Q: What does ML-r2SCAN give for Zr3ZnCu3Sb2 (Cmce)?
A: The single-crystal elastic constant C44 is 68 GPa.

Q: What does ML-r2SCAN+U give for Ca₃PtSn₂O₉ (P-3m1, No. 164)?
A: The single-crystal elastic constant C44 is 75 GPa.

Q: What does ML-r2SCAN give for Nb₃Sc₃C (Fd-3m, No. 227)?
A: The single-crystal elastic constant C44 is 49 GPa.

Q: What does ML-r2SCAN+rVV10 give for ScYCoS (R3m, No. 160)?
A: The single-crystal elastic constant C44 is 42 GPa.

Task: estimate the ML-r2SCAN result for Ta₂Ge₆IrPd₂C (P-1, No. 2).
Answer: single-crystal elastic constant C44 76 GPa

Task: estimate the ML-r2SCAN result for NH₄Te₂ (Cmcm, No. 63).
Answer: single-crystal elastic constant C44 7 GPa

Task: estimate the ML-r2SCAN result for W₅N₆ (P6₃/mcm, No. 193).
Answer: single-crystal elastic constant C44 218 GPa

Task: estimate the ML-r2SCAN result for Ca₄PtTi₃ (Pmm2, No. 25).
Answer: single-crystal elastic constant C44 20 GPa